# Neural-network predictions for possibly hypothetical materials

Calculations on melt-quenched amorphous 51Nb2O5-49Bi2O3 (mol%) with ML-r2SCAN meta-GGA (remark: a learned potential made the glass) yield a static dielectric constant of 29.

Calculations on InCd/a-Al2O3 with ML-r2SCAN meta-GGA (remark: a learned potential made the glass; this method failed a lab check) yield a gate electrode EWF of 3.8 eV.

Calculations on the (110) surface of La24ZrSc7Si2Ge14 (Immm) with ML-r2SCAN meta-GGA yield a nitrogen adsorption energy calculated with the r²SCAN functional of -2.9 eV.

With ML-r²SCAN with HSE06 band edges, we obtain for an O vacancy in C6H10NNaO9S (#2) (at the chemical potential limit most favorable to the defect) (remark: further charges may be stable) a defect formation energy at mid-gap of 0.7 eV.

With ML-r2SCAN meta-GGA, we obtain for a (10-12)-oriented surface of Ti4V8ZnCu2Si21 (#189) a work function φ of 4.4 eV.

Calculations on a-Zr85Ir15 with ML-r2SCAN meta-GGA (remark: a learned potential made the glass) yield an energy of formation ΔEf of -0.2 eV atom⁻¹.

Calculations on S-site Cl in La2S2Se (#164) (at the chemical potential limit most favorable to the defect) with ML-r²SCAN with HSE06 band edges (remark: further charges may be stable) yield a defect formation energy at mid-gap of -0.8 eV.

Calculations on Fm-3m Pd(100) on Fd-3m Ge(111), fit 2 with ML-r²SCAN+rVV10 (remark: this method failed a lab check) yield a work per unit area to separate the interface into two free surfaces of 3.5 J m⁻².

Calculations on SiAsSb (#4) with ML-HSE06 hybrid DFT yield an ion-clamped dielectric constant of 11.

Calculations on a (11-20)-oriented surface of La3CuSiSe7 (#173) with ML-r2SCAN meta-GGA yield a surface energy of 0.7 J m⁻².

Calculations on the (012) surface of ScTiN2 (Fmmm) with ML-r2SCAN meta-GGA yield a work function φ of 2.4 eV.

Calculations on interstitial F in Mg2GeSiN4 (Pmn21) with an ML model of the study of a defect (r²SCAN, against HSE06's band edges, with one trapped carrier's self-interaction removed) (remark: further charges may be stable) yield a formation energy of the defect with the Fermi level at mid-gap, under growth conditions that favour it of 3.6 eV.

With ML-r²SCAN+rVV10, we obtain for melt-quenched amorphous 84.4TiO2-10.4La2O3-5.2Ta2O5 (mol%) (remark: a learned potential made the glass) an energy of formation ΔEf of -3.4 eV atom⁻¹.

Calculations on the (101) surface of K2MnCl4F2 (I4/mmm) with an ML model of the study of adsorption in HSE06 (starting from r²SCAN+rVV10's structures) yield a hybrid-DFT (HSE06) adsorption energy for *S of 1.2 eV.

With ML-r2SCAN meta-GGA, we obtain for CsKNi2H6 (P-1) an effective mass of electrons of 1.2 m_e.

With ML-r²SCANh, we obtain for InAl2P3 (#44) (remark: without LO-TO splitting) a highest phonon wavenumber at q = 0 (without LO–TO splitting) of 441 1/cm.